Approximate values from a learned model for known or invented materials (not first-principles results):

When the Ti0.7Ga0.3O1.85/GaN interface is calculated with ML-r²SCAN with hybrid band edges (remark: a learned potential made the glass; this method failed a lab check), the conduction band step from GaN to Ti0.7Ga0.3O1.85 is 0.9 eV.

When the TaS2(0001) (P63/mmc)/AlInN2(010) (Pmc21) [wurtzite (10-10)] interface is calculated with ML-r²SCAN+rVV10 (remark: this method failed a lab check), the work of separation is 0.8 J/m^2.